ML estimates for materials that may not exist (not calculations):

compound  symmetry  system  method  remark  result
ZrO2-HfO2-Lu2O3 glass (molar ratio 59.8:37.1:3.1)  -  -  ML-r2SCAN  a learned potential made the glass  static dielectric constant 21.7
orthorhombic Ir3S2Sb3Se3  Pca2_1  -  ML-r2SCAN  without LO-TO splitting  top zone-centre optical mode 350 cm-1
amorphous P48Si32K20 oxide  -  -  ML-r²SCAN+rVV10  a learned potential made the glass  ρ 2.38 g/cc
orthorhombic O8Pd3Ta2  Pbam  -  ML-r2SCAN  -  electron effective mass m* 1.09 m0
tetragonal PdSnTi  P-4m2  -  ML-PBEsol  -  compression modulus 136 GPa
PtSn2 contact to H-terminated diamond(100)  -  -  ML-r²SCAN with HSE06 band edges  this method failed a lab check  Schottky barrier to the conduction band 4.91 eV
AuCu3 on Si(001), with segregated Al  -  -  ML-r²SCAN with HSE06 band edges  this method failed a lab check  Schottky barrier to the conduction band 0.57 eV
orthorhombic B12Ge2Mg  Pnma  -  ML-evGW0  -  estimated bandgap energy 3.01 eV
amorphous Mo72Al28 oxide  -  -  ML-r²SCAN with HSE06's shift  a learned potential made the glass; this method failed a lab check  estimated optical band gap Eg from the Tauc plot 4.08 eV
Mg7ZnCo8Bi16O48  P1  -  ML-r²SCAN+U  -  formation energy from the elements -1.52 eV atom⁻¹
amorphous B40Al34Si26 oxynitride with 25% N  -  -  ML-r²SCAN with HSE06's shift  a learned potential made the glass; this method failed a lab check  estimated optical band gap Eg from the Tauc plot 5.58 eV
Ta contact to InAs(110)  -  -  ML-r2SCAN  -  areal energy density of the interface 0.20 J m-2
cubic potassium hexachloroniobate(V)  F-43m  -  ML-r²SCAN+rVV10  -  hole effective mass mh* 2.45 m0
Se68Ta32 glass  -  -  ML-r2SCAN  a learned potential made the glass  static dielectric constant 16.3
orthorhombic O6PmSbTi  Pbam  Pm on the Sb site (Pm(Sb)), growth conditions most conducive to defect formation  ML-r²SCAN with HSE06 band edges  further charges may be stable  defect formation energy with EF halfway between the VBM and CBM 2.94 eV
BaAl2O4(0001)/InSe(0001) (P-6m2) junction  -  -  ML-r²SCAN+rVV10  this method failed a lab check  ideal work of separation 0.34 J m-2
Lu2Ge2O7 gate dielectric on GaN  -  -  ML-r²SCAN with hybrid band edges  a learned potential made the glass; this method failed a lab check  electron barrier height 1.30 eV
triclinic Cu8S12Si3Ti  P1  -  ML-r2SCAN  -  estimated bandgap energy 0.90 eV
C11H11NO5Zn  P-1  -  ML-r²SCAN+rVV10  -  formation energy from the elements -0.46 eV atom⁻¹
HfO2-ZrO2-Y2O3 glass (molar ratio 48.6:40.9:10.5)  -  -  ML-r2SCAN  a learned potential made the glass  static dielectric constant 21.1
CoP2  P21/c  O on P's site  ML-DD-RSH-CAM  further charges may be stable  (+/0) level relative to the valence band maximum 0.33 eV
orthorhombic C9H7NGa  P2_12_12_1  -  ML-r²SCAN+rVV10  -  estimated bandgap energy 2.79 eV
amorphous Si84La9Ta7 oxynitride with 22% N  -  -  ML-r2SCAN  a learned potential made the glass  form. energy -2.50 eV atom⁻¹
NbW3C3  Pm-3m  (211) surface  ML-r2SCAN  -  WF 4.22 eV
monoclinic Cd4ClHHg3O7  P2/m  -  ML-r²SCAN+rVV10  -  hole effective mass mh* 1.90 m0
rhombohedral Li2Mg19O32Si6  R3m  -  ML-r2SCAN  -  G-modulus 99 GPa
monoclinic F6SnZr  P2/c  F-site Te (Te(F))  ML-r²SCAN+rVV10 with HSE06 band edges  further charges may be stable  (+/0) level relative to the valence band maximum 2.01 eV
tetragonal CoGa4Ge2Y2  I4/mmm  -  ML-r2SCAN  -  compression modulus 90 GPa
Tl2SrO2  P63mc  Tl migration by the interstitial mechanism, charge: 2, path: the easiest  ML-r²SCAN on a learned potential's paths  -  activation barrier for hopping 0.17 eV
YS contact to Si(111), with Au segregation  -  -  ML-r²SCAN with HSE06 band edges  this method failed a lab check  Schottky barrier to the conduction band 0.53 eV
triclinic MgO3Ta  P-1  -  ML-r2SCAN  -  G-modulus 84 GPa
orthorhombic Ir3Y2Zn5  Ibam  Ir_Zn + Zn_Ir antisite pair, charge: 0  ML-r2SCAN  -  energy required to interchange two atoms on nearby lattice sites 0.48 eV